ML estimates for possibly hypothetical materials (not calculations)

At the ML-r2SCAN+rVV10 with HSE06 band edges level, S vacancy in La2SeS2 (Immm) (in the growth that favours it most) (remark: further charges may be stable) shows a formation energy with Fermi level in mid gap of 0.41 eV.
At the ML-r²SCAN level, monoclinic Pd9Ho2Ge3 (C2/c, #15) shows an energy of formation of -0.75 eV per atom.
According to ML-r²SCAN, monoclinic CoYSr2Se3F4 (P21, #4) (remark: without LO-TO splitting) has a top optical phonon of 405 cm⁻¹.
At the ML-r2SCAN with HSE06's shift level, melt-quenched amorphous Si0.76Al0.17Zr0.07O1.277N0.426 (remark: a learned potential made the glass; this method failed a lab check) shows an estimated Tauc gap of 4.54 eV.
At the ML-r²SCAN level, a-Zr41Ta22Cu20Al17 (remark: a learned potential made the glass; the modulus is about 15% above a fully relaxed glass's) shows a Young's modulus of 98 GPa.
According to ML-HSE06 on a learned potential's paths, Ge vacancy migration in orthorhombic Sn2GeO6 (Pnma, #62) (ion charge: 3, path: the easiest) has a migration barrier of 2.45 eV.
According to ML-r²SCAN, hexagonal Sr4Sb2O (P-62m, #189) has a mean electron mass of 0.32 electron masses.
According to ML-r2SCAN+U, tetragonal MnCrLiS4 (P4122, #91) has a bulk modulus of 66 GPa.